According to ML-HSE06, CsLuS3Zn (Cmcm) has an estimated bandgap energy of 3.70 eV.
According to ML-DD-r2SCANH with spin-orbit coupling, As6Ca11Se8 (P63mc) has an estimated bandgap energy of 1.42 eV.
At the ML-HSE06 level, O2Rb2RuS (P-1) shows an estimated bandgap energy of 2.13 eV.
According to ML-G0W0 with spin-orbit coupling, ordered AlP0.5As0.5 (Pmn21) has an estimated bandgap energy of 2.38 eV.
According to ML-HSE06, CeCrGa2S6 (P-1) has an estimated bandgap energy of 1.92 eV.
At the ML-DD-RSH-CAM with spin-orbit coupling level, BBeO5Ta (P21/c) shows an estimated bandgap energy of 6.59 eV.
According to ML-HSE06, AsCrSe3 (Pnma) has an estimated bandgap energy of 0.99 eV.
According to ML-GW (G₀W₀@r2SCAN), Br2Cl4K4Mn (P-3m1) has an estimated bandgap energy of 6.43 eV.
According to ML-HSE06, C12H9ClRu4Pt (C2/c) has an estimated bandgap energy of 2.14 eV.
According to ML-HSE06, AsBaInOSr (P21/m) has an estimated bandgap energy of 0.91 eV.
At the ML-HSE06 level, C14H13N3O8 (P-1) shows an estimated bandgap energy of 3.27 eV.
At the ML-HSE06 level, Ni2Sn (P63/mmc) shows an estimated bandgap energy of 0.00 eV.
According to ML-HSE06, WPd5Ag2 (I4/mmm) has an estimated bandgap energy of 0.00 eV.
At the ML-HSE06 level, Rb2AsF8 (C2/m) shows an estimated bandgap energy of 4.57 eV.
At the ML-GW (G₀W₀@r2SCAN) level, Li4S8Sn3 (R-3m) shows an estimated bandgap energy of 2.38 eV.
At the ML-HSE06 level, AgAt4KS4Y10 (C2/m) shows an estimated bandgap energy of 0.00 eV.
At the ML-HSE06 level, Tl2PaUSe4 (P2/m) shows an estimated bandgap energy of 0.00 eV.
According to ML-HSE06, F2HO4PZr (Pma2) has an estimated bandgap energy of 6.46 eV.
At the ML-HSE06 level, CsF8IK2 (P2/m) shows an estimated bandgap energy of 4.90 eV.
According to ML-GW (G₀W₀@r2SCAN), BiCd4Fe3O10 (Cmmm) has an estimated bandgap energy of 1.82 eV.
At the ML-HSE06 level, BFO3Si (R3) shows an estimated bandgap energy of 8.24 eV.
At the ML-HSE06 level, Au2OPbSe13Sn6Zn (Amm2) shows an estimated bandgap energy of 0.10 eV.
According to ML-HSE06, KSrYSi2O7 (P21/c) has an estimated bandgap energy of 6.49 eV.
At the ML-HSE06 level, N12Na3Ta2Ti9Zn2 (C2/m) shows an estimated bandgap energy of 0.00 eV.
According to ML-HSE06, GaPt2Si2Zn (F-43m) has an estimated bandgap energy of 0.00 eV.
According to ML-HSE06, C3H4MgIN3S (P21/c) has an estimated bandgap energy of 4.92 eV.
At the ML-HSE06 level, AlCl6Tl (P-3) shows an estimated bandgap energy of 2.90 eV.
According to ML-HSE06, Gd3O12Sc5 (Ia-3d) has an estimated bandgap energy of 5.43 eV.
According to ML-G0W0 with spin-orbit coupling, Nb2O6Ra (C2221) has an estimated bandgap energy of 4.72 eV.
According to ML-HSE06, BIn2La3O12Sc2 (I41/acd) has an estimated bandgap energy of 4.62 eV.
At the ML-HSE06 level, Ag2MnTe8Ti3 (I4132) shows an estimated bandgap energy of 0.00 eV.
At the ML-DD-r2SCANH with spin-orbit coupling level, As2Se9Zn4 (P-3c1) shows an estimated bandgap energy of 0.67 eV.